Throughout this document, values are a machine-learned model's estimates of what the named functional would produce, not calculations or measurements. Some random noise has been added.

Based on ML-predicted HSE, the binding energy E<sub>b</sub> (isolated defects minus complex) for neutral pair from neutral constituents for In on Ga's site next to Se on Sb's site in zinc-blende GaSb (F-43m) is estimated at 0.80 eV.
Question: For W (110) in contact with YAlO₃ (010) (orthorhombic perovskite structure) across an interface containing 2.7 atoms/nm² of sulfur (remark: this method failed a lab check: a work of adhesion's change between two substrates), what is the relaxed work of separation (impurity left on the energetically preferred surface) in ML-predicted r2SCAN+rVV10? Answer: about 2.2 J/m2.
Note that the ML-predicted r2SCAN+rVV10 work of separation for Ru (0001)/LaAlO₃ (10-14) (rhombohedral perovskite structure) with 7.4 hydrogen atoms per square nanometre between film and substrate (remark: this method failed a lab check: a work of adhesion's change between two substrates) is 1.28 J/m2.
The value we adopt for the ML-predicted HSE binding energy (positive if they attract) (between neutral defects) of Ca on Si's site next to Sr on Si's site in diamond cubic Si (Fd-3m) is 2.49 eV.
For the vacancy-centred Si3V cluster in diamond-cubic germanium (Fd-3m, cubic) after capturing interstitial carbon (remark: all defects neutral), the stepwise interstitial binding energy expected from ML-predicted HSE is about 5.24 eV.
Going by ML-predicted r²SCAN, the dopant segregation energy for substitutional tellurium on the Si site sitting between the Ta₅Si₃ (relaxed from COD 1528331) film and the SiGe (001) surface (remark: an idealized interface) should be about -2.2 eV.
ML-predicted r²SCAN puts the interfacial work of separation (both surfaces relaxed, impurity retained by the one that binds it more strongly) for an overlayer of TiAl (101) on Al-terminated V₂AlC (0001) (211 MAX structure) with 3.0e14 atoms/cm² of hydrogen at the buried interface (remark: not checked against measurements) at 2.4 J/m2.
For SrSi on Si (110) with the molybdenum interstitial at the interface (remark: an idealized interface), the interface segregation energy at the ML-predicted r²SCAN level of theory is -1.6 eV.
For Ag on Ge's site next to Si on Ge's site in diamond-cubic Ge (Fd-3m), the complex binding energy (neutral defects, energy cost of separating the pair) expected from ML-predicted HSE is -0.14 eV.
Property: interface segregation energy; system: tungsten at an interstitial site at the interface that Ge (001) forms with RhGe (remark: an idealized interface); ML-predicted r²SCAN value: -2.92 eV.
In ML-predicted r2SCAN+rVV10, the relaxed separation energy per unit area associated with an interface holding 1.0e15 boron atoms per square centimetre between Cu (111) and TiSi-terminated Ti₅Si₃ (0001) (Mn5Si3 structure) (remark: this method has passed no lab check, and failed one on pairs that react) is 3.6 J/m2.
With the ML-predicted r²SCAN functional, the interfacial work of separation (both surfaces relaxed, impurity retained by the one that binds it more strongly) for the Pd (111)/BeAl₂O₄ (100) (olivine structure) interface after the addition of carbon impurities at 8.3e14 cm⁻² (remark: not checked against measurements) works out to 0.5 J/m2.
The ML-predicted HSE prediction for the binding energy (positive if they attract) (between neutral defects) of a Ta_i-Si_La pair in hexagonal La2O3 (P-3m1) is 2.0 eV.
Evaluating the interfacial segregation energy for an extra oxygen atom between lattice sites placed at the NbPt₂-on-Si (111) interface (remark: an idealized interface) with ML-predicted r²SCAN gives -0.3 eV.
For reference, the ML-predicted HSE binding energy (positive if they attract) (between neutral defects) for Zn on Ge's site next to interstitial Cl in diamond-cubic Ge (Fd-3m) is about 1.0 eV.
